formula  space group  system  method  remark  result
K2Cd2Os2Te4Br3Cl3  P-3, no. 147  -  ML-r2SCAN+rVV10  -  formation energy per atom -0.89 eV/atom
β-Al1.5In0.5O3/β-Al1.25In0.25Ga0.5O3 on β-Ga2O3(−201)  -  -  an ML model of a dielectric-dependent hybrid + SOC  this method failed a lab check  VBO (first layer − the second layer) 0.08 eV
MgFeOS  P63mc, no. 186  -  ML-r²SCAN  -  CBM effective mass 4.0 mₑ
Nb2SiTe4  P2/m  -  ML-r2SCAN+rVV10  -  bulk elastic modulus 38.5 GPa
Fm-3m Co2MnSi(110) on R-3c Al2O3(01-12), fit 2  -  -  ML-r2SCAN+rVV10 with HSE06 band edges  this method failed a lab check  Schottky barrier height for electrons 3.94 eV
VPt2/GaP(100)  -  -  ML-r²SCAN  -  interfacial energy 0.82 J/m^2
SrTiO3(100)/Ba2HfS4(110) junction  -  -  ML-r2SCAN+rVV10 with HSE06 band edges  -  VBO (film − the substrate) -1.62 eV
Sr-Ag compound SrAg  Pm-3m, no. 221  (210) surface  ML-r²SCAN  -  surface energy γ 0.59 J/m^2
Mo2N/4H-SiC(000-1)  -  -  ML-r²SCAN  -  interfacial energy 1.10 J/m^2
La3Rh4Si2 (lanthanum rhodium silicide)  C2/m, no. 12  -  ML-r²SCAN  -  ω_p 3.02 eV
Sr2Pd3As5 (strontium palladium arsenide)  Ibam, no. 72  -  ML-r²SCAN  -  formation energy per atom -0.77 eV/atom
ZrTi2As3O12  C2/m, no. 12  (201) surface  ML-r²SCAN  -  VBM depth below vacuum 6.51 eV
amorphous Si-P-O (cation ratio Si:P = 61:39)  -  -  ML-r2SCAN+rVV10  a learned potential made the glass  density 2.35 g/cm3
Hf2SrMoC4  P63/mmc  (10-10) surface  ML-RPBE  -  DFT-RPBE adsorption energy E_ads of N -0.78 eV
Mg3Zn2Ga3CuIr  Pmmn, no. 59  -  ML-r²SCAN  -  shear modulus 44.3 GPa
Ni2In2O5  P1  -  ML-r2SCAN+U  -  CBM effective mass 0.276 mₑ